Machine-learning estimates for known or invented materials (not calculations).

Task: estimate the ML-r2SCAN+rVV10 result for NiAl(110)/ZrS₂ monolayer.
Answer: unrelaxed work of separation W_sep 0.9 J m-2

Task: estimate the ML-r2SCAN+rVV10 result for VTe₂/HfSe₂ monolayer.
Answer: unrelaxed work of separation W_sep 0.3 J m-2

Task: estimate the ML-r2SCAN+rVV10 result for W(110)/GaTe monolayer.
Answer: unrelaxed work of separation W_sep 1.3 J m-2

Task: estimate the ML-r2SCAN+rVV10 result for Rh(100)/phosphorene monolayer.
Answer: unrelaxed work of separation W_sep 4.8 J m-2

Q: What does ML-r2SCAN+rVV10 give for NbN(100)/WSe₂ monolayer?
A: The unrelaxed work of separation W_sep is 0.9 J m-2.

Q: What does ML-r2SCAN+rVV10 give for Ir(111)/h-BN monolayer?
A: The unrelaxed work of separation W_sep is 0.4 J m-2.

Q: What does ML-r2SCAN+rVV10 give for monolayer SnO on Pd(100)?
A: The unrelaxed work of separation W_sep is 2.5 J m-2.

Q: What does ML-r2SCAN+rVV10 give for Au(111)/BiOBr monolayer?
A: The unrelaxed work of separation W_sep is 0.4 J m-2.

Task: estimate the ML-r2SCAN+rVV10 result for MoSi₂(110)/arsenene monolayer.
Answer: unrelaxed work of separation W_sep 1.4 J m-2

Task: estimate the ML-r2SCAN+rVV10 result for Cu₃Au(111)/ZrS₃ monolayer.
Answer: unrelaxed work of separation W_sep 1.1 J m-2

Task: estimate the ML-r2SCAN+rVV10 result for TiSe₂/antimonene monolayer.
Answer: unrelaxed work of separation W_sep 0.3 J m-2

Task: estimate the ML-r2SCAN+rVV10 result for RuO₂(110)/SnO monolayer.
Answer: unrelaxed work of separation W_sep 1.6 J m-2

Q: What does ML-r2SCAN+rVV10 give for Hf(0001)/Sb₂Te₃ monolayer?
A: The unrelaxed work of separation W_sep is 3.6 J m-2.

Q: What does ML-r2SCAN+rVV10 give for PdBi₂/MoSe₂ monolayer?
A: The unrelaxed work of separation W_sep is 0.4 J m-2.

Q: What does ML-r2SCAN+rVV10 give for Tl(0001)/WSSe monolayer (Se side down)?
A: The unrelaxed work of separation W_sep is 0.4 J m-2.

Task: estimate the ML-r2SCAN+rVV10 result for Ag(111)/ZrS₂ monolayer.
Answer: unrelaxed work of separation W_sep 0.9 J m-2

Task: estimate the ML-r2SCAN+rVV10 result for monolayer BiOBr on Sn(100).
Answer: unrelaxed work of separation W_sep 0.3 J m-2

Q: What does ML-r2SCAN+rVV10 give for ZrSiTe/Sb₂Te₃ monolayer?
A: The unrelaxed work of separation W_sep is 0.3 J m-2.

Task: estimate the ML-r2SCAN+rVV10 result for Ca₂N/Bi₂Te₃ monolayer.
Answer: unrelaxed work of separation W_sep 2.0 J m-2

Q: What does ML-r2SCAN+rVV10 give for TaC(100)/SnSe₂ monolayer?
A: The unrelaxed work of separation W_sep is 1.2 J m-2.

Task: estimate the ML-r2SCAN+rVV10 result for monolayer PtSe2 on PtTe.
Answer: unrelaxed work of separation W_sep 0.4 J m-2

Task: estimate the ML-r2SCAN+rVV10 result for Nb(110)/arsenene monolayer.
Answer: unrelaxed work of separation W_sep 2.8 J m-2

Task: estimate the ML-r2SCAN+rVV10 result for Cd(10-10)/h-BN monolayer.
Answer: unrelaxed work of separation W_sep 0.3 J m-2

Task: estimate the ML-r2SCAN+rVV10 result for HfSiS/MoSi₂N₄ monolayer.
Answer: unrelaxed work of separation W_sep 0.3 J m-2